Approximate values: calculated results with some random noise added.

Using approximate HSE06 hybrid DFT, we find that the migration barrier (in all three dimensions) for Ta diffusing interstitially in Si (charge state 0, unpaired electrons: 1) (remark: If the spin changes on the way, to 3 unpaired electrons, the barrier in r2SCAN could be as low as 2.43 eV; If the spin changes on the way, to 3 unpaired electrons, the barrier in HSE06 could be as low as 2.36 eV) is 2.48 eV.
Q: What is the approximate HSE06 hybrid DFT migration barrier (along [0 0 1]) for P migration by the interstitial mechanism in SnO2 (P42/mnm, rutile, charge +5) (remark: r2SCAN's barrier changed by +0.60 eV from the smaller supercell to the larger, so it may not be converged in the cell's size)? A: about 1.14 eV.
In this work, the migration barrier (in all three dimensions) for Sn diffusing interstitially in ZnSe (charge state 0) at the approximate r2SCAN meta-GGA level is about 0.24 eV.
Within the approximate r2SCAN meta-GGA approximation, the migration barrier (in all three dimensions) for Ta migration by the interstitial mechanism in ZnTe (F-43m, zinc-blende, charge +2, unpaired electrons: 3) (remark: The search reached its limit of time before it had tried every likely hop, so a lower path is likelier than usual; If the spin changes on the way, to 1 unpaired electrons, the barrier in r2SCAN could be as low as 1.74 eV) takes the value about 1.76 eV.
For migration of the C_O–V_O pair in zircon-type HfSiO4 (charge state -2) (remark: At the highest saddle the closed shell isn't the lowest electronic state), approximate HSE06 hybrid DFT gives the migration barrier (along [0 1 0]) as about 3.84 eV.
Q: What is the approximate HSE06 hybrid DFT migration barrier (in all three dimensions) for W diffusing interstitially in AlAs (charge state 0) (remark: At the highest saddle the closed shell isn't the lowest electronic state; If the spin changes on the way, to 2 unpaired electrons, the barrier in r2SCAN could be as low as 2.65 eV)? A: about 3.36 eV.
Evaluating the migration barrier (in all three dimensions) for Hf migration by the interstitial mechanism in ZnS (F-43m, zinc-blende, charge +4) (remark: In r2SCAN a form with the displaced host atom further from the guest, or the host further rearranged, lies up to 0.3 eV below the lowest compact form) with approximate r2SCAN meta-GGA gives about 0.90 eV.
Evaluating the migration barrier (along [1 0 1]) for Sn diffusing interstitially in monoclinic HfO2 (charge state 0) with approximate r2SCAN meta-GGA gives about 2.20 eV.
When migration of the In_La–V_La pair in hexagonal La2O3 (charge state -3) is treated with approximate r2SCAN meta-GGA, the migration barrier (within the (0 0 1) plane) is 1.6 eV.
With exchange and correlation described by approximate HSE06 hybrid DFT, the migration barrier (in all three dimensions) for migration of the Al_Sc–V_Sc pair in bixbyite Sc2O3 (charge state -3) is about 2.27 eV.
In approximate r2SCAN meta-GGA, the migration barrier (in all three dimensions) associated with migration of the Ge_Si–V_Si pair in Si (charge state 0) is 0.77 eV.
